Formula  Space group  Theory  Ratio of bulk modulus to shear modulus
SrSiS3  C2/m  ML-r2SCAN+rVV10  2.18
Sr<sub>2</sub>MgIr<sub>2</sub>  Immm  ML-r²SCAN  2.22
VAsSe  C2/m  ML-r²SCAN  1.49
HfTaMoTl  I4/mmm  ML-r²SCAN  2.41
ScCu3  Pmmn  ML-r²SCAN  3.00
C<sub>24</sub>H<sub>20</sub>Co<sub>3</sub>N<sub>10</sub>O<sub>10</sub>  P-1  ML-r2SCAN+rVV10  2.35
CrIr<sub>3</sub>  Pmmn  ML-r²SCAN  1.89
SrMn<sub>2</sub>P<sub>2</sub>  I4/mmm  ML-r²SCAN  1.80